# Estimates from a network trained on simulations for materials that may not exist

- Pd3RuSe8 (space group R-3m, No. 166): ML-r2SCAN+rVV10 heat of formation -0.32 eV/atom
- Pd2CuAg (space group R3m): ML-r2SCAN meta-GGA heat of formation -0.04 eV/atom
- Zn2Si3CN4 (space group P-4m2, No. 115): ML-HSE06 hybrid DFT heat of formation -0.67 eV/atom
- CrCu3AgTe5Ir6 (space group Immm): ML-r2SCAN meta-GGA heat of formation -0.01 eV/atom
- Ca2CoCrO6 (space group P21/c, No. 14): ML-r2SCAN+U heat of formation -2.30 eV/atom
- Ta3Ti6Mo3C10 (space group Pc): ML-r2SCAN meta-GGA heat of formation -0.75 eV/atom
- Ca7La14Al16Ni3 (space group Pmmm): ML-r2SCAN meta-GGA heat of formation -0.38 eV/atom
- Cr2NiWSe6 (space group R-3m, No. 166): ML-r2SCAN meta-GGA heat of formation -0.56 eV/atom
- Ca3Pd2Sn3 (space group C2/m, No. 12): ML-r2SCAN meta-GGA heat of formation -0.74 eV/atom
- La2WO6 (space group Cmce, No. 64): ML-r2SCAN+U heat of formation -3.24 eV/atom
- Sr8Y15S15 (space group Cmcm, No. 63): ML-r2SCAN meta-GGA heat of formation -1.85 eV/atom
- Mg2Rh5B3 (space group P4/mbm, No. 127): ML-r2SCAN meta-GGA heat of formation -0.57 eV/atom